Machine-learning estimates, not calculations

Q: What does ML-predicted HSE06 give for the ($\mathrm{Nb_{Hf}}$ + $\mathrm{Li_{Hf}}$) complex in m-hafnium dioxide (remark: shallow levels aren't counted)?
A: The donor level (+1/0) above E$_v$ is 0.92 eV.

Q: What does estimated r²SCAN give for nickel diffusing interstitially in 4H-carborundum (+2 charge state)?
A: The migration barrier is 2.18 eV.